crystal & space group & system & functional & remark & result \\
\hline
hexagonal Ca$_{3}$PtSi$_{3}$Sn$_{2}$ & P-62m & - & ML-DFT (r2SCAN) & - & predicted band-gap energy 0.00 eV \\
MnTiN2 & Pna21 & Mn vacancy, in the growth that favours it most & ML-r2SCAN with HSE06 band edges & further charges may be stable & formation energy with the Fermi level at midgap 2.85 eV \\
Al4As3 & R-3m & As and Al on each other's sites, charge: 0 & ML-r2SCAN+rVV10 & - & defect formation energy E$_{form}$ of a closely spaced antisite pair 2.68 eV \\
orthorhombic CuGaSeS & I2$_{1}$2$_{1}$2$_{1}$ & palladium replacing gallium (Pd$_\text{Ga}$) & an ML model of the study of a defect (r2SCAN, against HSE06's band edges) & further charges may be stable & mid-gap defect formation energy in the most favourable chemical-potential limit 1.15 eV \\
a-Hf$_{0.9}$Zn$_{0.1}$O$_{1.9}$/GaN interface & - & - & ML-r2SCAN with hybrid band edges & a learned potential made the glass; this method failed a lab check & conduction band offset (CBO, Hf$_{0.9}$Zn$_{0.1}$O$_{1.9}$ minus GaN) 1.80 eV \\
VSi$_{2}$/CdSe(0001) & - & - & ML-DFT (r2SCAN) & - & areal energy density of the interface 1.48 J m-2 \\
Au & Fm-3m & dilute Rh solute & ML-DFT (r2SCAN) & - & solution energy relative to the elemental solute 0.53 eV \\
orthorhombic Ba$_{2}$Ca$_{9}$Ni$_{6}$Ru$_{18}$P$_{24}$ & Cmm2 & - & ML-DFT (r2SCAN) & - & predicted band-gap energy 0.00 eV \\
Co3In2Si3 & P-1 & (10-1) surface & ML-DFT (r2SCAN) & - & WF 4.39 eV \\
interface between CaTc and a-SiO$_{2}$ & - & - & ML-DFT (r2SCAN) & a learned potential made the glass; this method failed a lab check & gate electrode EWF 3.00 eV \\
AlGaN (Al content 56.25%)/InGaN (In content 31.25%) heterojunction on Mg$_{0.125}$Zn$_{0.875}$O(0001) & - & - & ML-HSE06 + SOC & this method failed a lab check & E$_{v}$(Al$_{0.5625}$Ga$_{0.4375}$N) - E$_{v}$(In$_{0.3125}$Ga$_{0.6875}$N) -0.54 eV \\
a-GeAs (atomic ratio Ge:As = 28:72) & - & - & an ML model of a learned potential & - & mass density 4.74 g/cm^3 \\
a-GeS (atomic ratio Ge:S = 24:76) & - & - & ML-r2SCAN with HSE06's shift & a learned potential made the glass; this method failed a lab check & predicted Tauc gap energy E$_{T}$ 2.42 eV \\
Ca4HfN4 & Cmcm & - & ML-DFT (r2SCAN) & - & electronic part of the relative permittivity (ε$_{el}$) 5.48 \\
a-Si$_{25.7}$Y$_{11}$O$_{54.5}$N$_{8.9}$ & - & - & ML-hybrid DFT (HSE06) & a learned potential made the glass & predicted energy gap including band tails 4.92 eV \\
hexagonal ScNb$_{2}$AlGa$_{4}$Ni$_{4}$ & P-6c2 & - & ML-DFT (r2SCAN) & - & predicted band-gap energy 0.00 eV \\